A fitted model's guesses for possibly hypothetical materials (not first-principles results)

orthorhombic GaPd8Rh2 (space group Immm, no. 71)
functional: ML-r²SCAN
worst-axis ρ_0λ: 15 ×10⁻¹⁶ Ω m²

tetragonal B3CoLa2Pd4 (space group P-4m2, no. 115)
functional: ML-r²SCAN
reflectance at the dip minimum: 43 %

monoclinic Ag2GaGdO4 (space group P2_1, no. 4)
functional: ML-r²SCAN
elastic stiffness constant C12: 79 GPa

tetragonal Al4Fe2Hf2Re3Si8Ti2 (space group P4mm, no. 99)
functional: ML-r²SCAN
small-sphere absorption in water over the 400–700 nm range: 7.7 μm²/μm³